# Predictions of a model fitted to DFT for real and hypothetical materials

We ran ML-r2SCAN on the (100) surface plane of CoGa2N3 (space group No. 115) and found that its r²SCAN ΔE_ads(S) is -0.71 eV.

We ran an ML model of the study of adsorption in HSE06 (starting from r2SCAN's structures) on the (100) surface plane of Sc4Ge2C (space group No. 51) and found that its HSE06 adsorption energy of F is -2.80 eV.